Surrogate-model predictions

estimated DFT-HSE06 gives a nearest-neighbor P_{Si}–Ni_{i} pair in Si a pair binding energy (neutral pair from neutral constituents, energy cost of separating the pair) of -0.07 eV.